Predictions of a model fitted to DFT for real and hypothetical materials:

[ML-r2SCAN+rVV10] amorphous Y48Zr28B24 oxynitride with 46% N (remark: a learned potential made the glass): formation energy = -2.61 eV per atom
[ML-HSE06 + spin-orbit coupling] GaAs0.1875Sb0.8125/In0.125Ga0.875Sb on InAs(001) (remark: this method failed a lab check): VBO (GaAs₀.₁₈₇₅Sb₀.₈₁₂₅ − In₀.₁₂₅Ga₀.₈₇₅Sb) = -0.10 eV
[ML-r2SCAN+rVV10 with HSE06 band edges] BaAl₂O₄(0001)/Si(100) interface, coincidence cell 4: VBO (BaAl₂O₄ − Si) = -3.79 eV
[ML-r2SCAN+rVV10] LiLaBaTe₂S (space group No. 63), at 300 K: isotope-pure lattice thermal conductivity (LTC) = 2.20 W/mK
[ML-r²SCAN] Ga₂MoRu₃C₂ (space group No. 99): shear modulus μ = 121 GPa
[ML-r²SCAN] CuAlHf2 (space group Cmcm), (010) surface: work function φ = 4.47 eV
[ML-r2SCAN with HSE06 band edges] HgBe₃K₂Te₄S₁₂ (space group No. 1), vacancy on the tellurium sublattice (remark: further charges may be stable): charge-state transition level (−1/0) referenced to the VBM = 1.40 eV
[ML-r²SCAN] amorphous Nb52Ti30Sr18 oxide (remark: a learned potential made the glass): low-frequency dielectric constant = 23.3
[ML-r²SCAN] a-ZrO₂ covered by CoTc, interfacial oxygen 2 nm⁻² (remark: a learned potential made the glass; this method failed a lab check): effective work function = 4.46 eV
[ML-r²SCAN] Al₉Cr₂Ca (space group No. 123): predicted E_gap = 0.00 eV
[ML-HSE06] BiLiSe₂ (space group No. 15): optical dielectric constant = 13.0
[ML-r2SCAN+U+rVV10] GaMoO3 (space group C2/c): effective hole mass = 7.0 m_0
[ML-r2SCAN+rVV10] Sn₃SeS₂ (space group No. 164): shear modulus μ = 33.1 GPa
[ML-r²SCAN] Li6Pt2N3 (space group Amm2): predicted E_gap = 0.00 eV
[ML-HSE06+D3] RbYOS (space group R3m): enthalpy of formation = -2.49 eV per atom
[ML-r2SCAN with HSE06 band edges] WCdBa₂O₆ (space group No. 12), vacancy on the tungsten sublattice, in the growth that favours it most (remark: further charges may be stable): defect formation energy at mid-gap = 5.50 eV
[ML-r2SCAN+U] RbUSe3 (space group Pm-3m), at 300 K: isotope-pure lattice thermal conductivity (LTC) = 1.82 W/mK
[ML-r²SCAN] (101) Cr₄ScC₄ surface (space group No. 87): surface energy σ = 2.29 J/m^2
[ML-PBEsol] Cu₄TlTe₂S (space group No. 123): enthalpy of formation = -0.11 eV per atom
[ML-r2SCAN and r2SCAN+rVV10] SrAs₂O₄ (space group No. 12): low-frequency dielectric constant = 8.6
[ML-r²SCAN] InZn2 (space group Fm-3m): room-temperature resistivity = 8.2 uOhm cm
[ML-r2SCAN+rVV10] BeSr₂Sb₂ (space group No. 122), temperature: 300: r2SCAN-BTE orientationally averaged lattice thermal conductivity at 300 K in the isotopically pure limit = 2.61 W/mK
[ML-r²SCAN] HfMgTeO₆ (space group No. 149): r2SCAN electronic dielectric constant = 3.70
[ML-r²SCAN] amorphous Fe–Ta–Si (76 at.% Fe, 11 at.% Ta and 13 at.% Si) (remark: a learned potential made the glass; the modulus is about 15% above a fully relaxed glass's): tensile modulus = 155 GPa
[ML-r2SCAN+rVV10] Co4InAs3 (space group P-6m2): shear modulus μ = 77 GPa
[ML-r2SCAN with HSE06's shift] amorphous As–Sb–Te (12 at.% As, 42 at.% Sb and 46 at.% Te) (remark: a learned potential made the glass; this method failed a lab check): predicted Tauc gap = 0.52 eV
[an ML model of a dielectric-dependent hybrid + spin-orbit coupling] junction between β-In₀.₂₅Al₀.₇₅GaO₃ and β-Ga₁.₅In₀.₅O₃, coherently strained to (001)-oriented β-Ga₂O₃ (remark: this method failed a lab check): CBO (β-In₀.₅Ga₁.₅O₃ − β-Al₀.₇₅In₀.₂₅GaO₃) = -0.77 eV
[ML-r2SCAN+rVV10 with HSE06 band edges] 1L PdS₂/Ag(111) (remark: this method failed a lab check): electron injection barrier = 0.44 eV
[ML-r2SCAN with hybrid band edges] a-Al₀.₅Ca₀.₅O₀.₉₁N₀.₂₃/GaP gate stack (remark: a learned potential made the glass; this method failed a lab check): conduction-band offset ΔEc (Al₀.₅Ca₀.₅O₀.₉₁N₀.₂₃ relative to GaP) = 1.11 eV
[ML-r²SCAN] a-HfSiO₄ covered by IrHf (remark: a learned potential made the glass): unrelaxed W_sep = 2.50 J/m^2
[ML-r2SCAN with HSE06 band edges] MoRh₃ on a SiGe(100) substrate (remark: this method failed a lab check): electron injection barrier = 0.76 eV
[an ML model of the study of a defect (r2SCAN, against HSE06's band edges)] V₂Ba₂O₇ (space group No. 2), niobium-on-vanadium substitution (remark: further charges may be stable): defect formation energy at mid-gap under the most favorable growth conditions = 1.11 eV